Q: What does ML-r²SCAN give for SrAgZn [P-62m, #189]?
A: The resistivity times mean free path is 16.2 ×10⁻¹⁶ Ω m².

Q: What does ML-r²SCAN+rVV10 give for La6AlSe5 [C2/m, #12]?
A: The resistivity times mean free path is 24.0 ×10⁻¹⁶ Ω m².